{"compound": "amorphous SiO2/HfO2 with a mixed-oxide dipole layer (50% Sc, 50% Ge)", "method": "ML-DFT-r2SCAN", "remark": "a learned potential made the glass; this method failed a lab check; the HfO2 is largely crystalline", "threshold shift [V]": -0.08}
{"compound": "(311)-oriented Ga2MnPd8 surface", "space_group": "C2/m, #12", "method": "ML-DFT-r2SCAN", "adsorption energy of O by r2SCAN [eV]": 0.6}
{"compound": "Mo5O21Pu3", "space_group": "P-3m1, #164", "method": "ML-r2SCAN+U", "hole mass [m_e]": 15}
{"compound": "Ga0.25Al0.75N/Ga0.75In0.25N interface (substrate: In0.3125Al0.6875N(0001))", "method": "ML-HSE06 + spin-orbit coupling", "remark": "this method failed a lab check", "hole barrier from the first layer into the second [eV]": -0.5}
{"compound": "Cl5NaTl4", "space_group": "C2/m, #12", "method": "ML-r2SCAN+rVV10", "predicted band gap [eV]": 2.9}
{"compound": "(01-12)-oriented MgO3Pd surface", "space_group": "R-3, #148", "method": "ML-r2SCAN+rVV10", "ionization potential [eV]": 6.2}
{"compound": "Li2ZrF6(10-11) with a β-MoTe2(001) overlayer", "method": "ML-r2SCAN+rVV10 with HSE06 band edges", "remark": "this method failed a lab check", "electron barrier [eV]": 2.0}
{"compound": "Ca2Ge2In3Zn3", "space_group": "Cmcm, #63", "system": "vacancy-mediated indium self-diffusion, path: the easiest", "method": "ML-r2SCAN on a learned potential's paths", "migration barrier [eV]": 0.5}
{"compound": "ordered InSb0.75P0.25", "space_group": "P-43m, #215", "method": "ML-r2SCAN+rVV10", "bulk modulus [GPa]": 50}
{"compound": "Ag2MnSe4Zn", "space_group": "I-42m, #121", "method": "ML-DFT-r2SCAN", "predicted band gap [eV]": 0.0}
{"compound": "LaPtZn", "space_group": "P-62m, #189", "method": "ML-DFT-r2SCAN", "shear modulus [GPa]": 27}
{"compound": "GaAs/GaP0.375As0.625 interface (substrate: Ge(110))", "method": "ML-HSE06 + spin-orbit coupling", "remark": "this method failed a lab check", "hole barrier from the first layer into the second [eV]": 0.1}